Machine-learning estimates, not calculations

cubic BN (space group F-43m), Ca-Mn pair (Ca$_{\mathrm{B}}$–Mn$_{\mathrm{i}}$); ML-predicted DFT-HSE06 (remark: shallow levels aren't counted); (0/-) thermodynamic transition level below the conduction band edge 0.83 eV
diamond-cubic Ge (space group Fd-3m), Hf on Ge's site next to Pt on Ge's site; ML-predicted DFT-HSE06 (remark: shallow levels aren't counted); (0/-) thermodynamic transition level below the conduction band edge 0.27 eV
α-SnO, As-Si pair (As$_{\mathrm{Sn}}$–Si$_{\mathrm{Sn}}$); surrogate DFT-HSE06 (remark: shallow levels aren't counted); (+/-) thermodynamic transition level below the conduction band edge 0.1 eV
4H-SiC, In-Ni pair (In$_{\mathrm{Si}}$–Ni$_{\mathrm{i}}$); estimated DFT-HSE06 (remark: shallow levels aren't counted); (+/0) thermodynamic transition level below the conduction band edge 2.59 eV
alpha-Al$_{2}$O$_{3}$, Li-Re pair (Li$_{\mathrm{Al}}$–Re$_{\mathrm{Al}}$); ML-DFT-HSE06 (remark: shallow levels aren't counted); (3+/2+) thermodynamic transition level below the conduction band edge 8.08 eV
GaAs, Se-Cr pair (Se$_{\mathrm{As}}$–Cr$_{\mathrm{i}}$); surrogate DFT-HSE06 (remark: shallow levels aren't counted); (+/0) thermodynamic transition level below the conduction band edge 0.04 eV
InGaZnO4 (space group P2/m), Ta on Zn's site next to a vacancy of In, an ordered alloy; estimated DFT-HSE06 (remark: shallow levels aren't counted); (3+/2+) thermodynamic transition level below the conduction band edge 2.8 eV
fluorite CaF$_{2}$, Nb-Cu pair (Nb$_{\mathrm{Ca}}$–Cu$_{\mathrm{i}}$); surrogate DFT-HSE06 (remark: shallow levels aren't counted); (-/2-) thermodynamic transition level below the conduction band edge 0.52 eV
ZrSiO4 (space group I41/amd), Zn on Zr's site next to interstitial H; ML-DFT-HSE06 (remark: shallow levels aren't counted); (0/-) thermodynamic transition level below the conduction band edge 5.64 eV
MgO (space group Fm-3m), C on Mg's site next to a vacancy of Mg; ML-predicted DFT-HSE06 (remark: shallow levels aren't counted); (3-/4-) thermodynamic transition level below the conduction band edge 0.01 eV
cubic Y$_{2}$O$_{3}$, Al-C pair (Al$_{\mathrm{Y}}$–C$_{\mathrm{O}}$); ML-DFT-HSE06 (remark: shallow levels aren't counted); (6+/4+) thermodynamic transition level below the conduction band edge 3.61 eV
cubic diamond (C), Cr-Mn pair (Cr$_{\mathrm{i}}$–Mn$_{\mathrm{i}}$); ML-estimated DFT-HSE06 (remark: shallow levels aren't counted); (3+/2+) thermodynamic transition level below the conduction band edge 4.57 eV
α-quartz SiO2 (space group P3221), Zn on Si's site next to interstitial K; surrogate DFT-HSE06 (remark: shallow levels aren't counted); (+/0) thermodynamic transition level below the conduction band edge 6.7 eV
HfZrO4 (space group Pc), Li on Hf's site next to Si on Zr's site, an ordered alloy; ML-predicted DFT-HSE06 (remark: shallow levels aren't counted); (+/0) thermodynamic transition level below the conduction band edge 4.66 eV
tetragonal TiSrO$_{3}$ (space group I4/mcm), Cd-In pair (Cd$_{\mathrm{Ti}}$–In$_{\mathrm{Sr}}$); ML-estimated DFT-HSE06 (remark: shallow levels aren't counted); (+/-) thermodynamic transition level below the conduction band edge 2.59 eV
Si, Ag-F pair (Ag$_{\mathrm{Si}}$–F$_{\mathrm{i}}$); estimated DFT-HSE06 (remark: shallow levels aren't counted); (0/-) thermodynamic transition level below the conduction band edge 0.3 eV
AlN, Fe-La pair (Fe$_{\mathrm{Al}}$–La$_{\mathrm{Al}}$); ML-estimated DFT-HSE06 (remark: shallow levels aren't counted); (0/-) thermodynamic transition level below the conduction band edge 2.23 eV
ZnO, Sn-Ni pair (Sn$_{\mathrm{Zn}}$–Ni$_{\mathrm{i}}$); ML-DFT-HSE06 (remark: shallow levels aren't counted); (4+/3+) thermodynamic transition level below the conduction band edge 2.41 eV
beta-Ga$_{2}$O$_{3}$, Te-H pair (Te$_{\mathrm{O}}$–H$_{\mathrm{i}}$); ML-DFT-HSE06 (remark: shallow levels aren't counted); (3+/+) thermodynamic transition level below the conduction band edge 2.87 eV
ZnTe, Ni-Na pair (Ni$_{\mathrm{Zn}}$–Na$_{\mathrm{i}}$); ML-estimated DFT-HSE06 (remark: shallow levels aren't counted); (+/0) thermodynamic transition level below the conduction band edge 1.48 eV
sphalerite (ZnS), Cl-Na pair (Cl$_{\mathrm{i}}$–Na$_{\mathrm{i}}$); ML-estimated DFT-HSE06 (remark: shallow levels aren't counted); (2+/+) thermodynamic transition level below the conduction band edge 2.71 eV
GaN, Mn-K pair (Mn$_{\mathrm{Ga}}$–K$_{\mathrm{i}}$); ML-DFT-HSE06 (remark: shallow levels aren't counted); (2+/+) thermodynamic transition level below the conduction band edge 2.79 eV
m-HfO$_{2}$, Se-O pair (Se$_{\mathrm{O}}$–O$_{\mathrm{i}}$); ML-estimated DFT-HSE06 (remark: shallow levels aren't counted); (2+/0) thermodynamic transition level below the conduction band edge 3.29 eV
hexagonal La$_{2}$O$_{3}$ (space group P-3m1), C-Mg pair (C$_{\mathrm{O}}$–Mg$_{\mathrm{La}}$); ML-estimated DFT-HSE06 (remark: shallow levels aren't counted); (3+/+) thermodynamic transition level below the conduction band edge 2.12 eV
anatase (TiO$_{2}$), Ag-Si pair (Ag$_{\mathrm{Ti}}$–Si$_{\mathrm{Ti}}$); ML-predicted DFT-HSE06 (remark: shallow levels aren't counted); (-/3-) thermodynamic transition level below the conduction band edge 1.9 eV
wurtzite BeO, Li-Cl pair (Li$_{\mathrm{Be}}$–Cl$_{\mathrm{i}}$); ML-predicted DFT-HSE06 (remark: shallow levels aren't counted); (+/0) thermodynamic transition level below the conduction band edge 8.4 eV
zircon-type HfSiO$_{4}$, Fe-vacancy pair (Fe$_{\mathrm{Hf}}$–V$_{\mathrm{O}}$); surrogate DFT-HSE06 (remark: shallow levels aren't counted); (0/-) thermodynamic transition level below the conduction band edge 3.21 eV
bixbyite Sc$_{2}$O$_{3}$, C-vacancy pair (C$_{\mathrm{Sc}}$–V$_{\mathrm{Sc}}$); ML-estimated DFT-HSE06 (remark: shallow levels aren't counted); (2+/+) thermodynamic transition level below the conduction band edge 4.93 eV
monoclinic ZrO$_{2}$, Al-Ni pair (Al$_{\mathrm{Zr}}$–Ni$_{\mathrm{i}}$); ML-DFT-HSE06 (remark: shallow levels aren't counted); (+/0) thermodynamic transition level below the conduction band edge 2.77 eV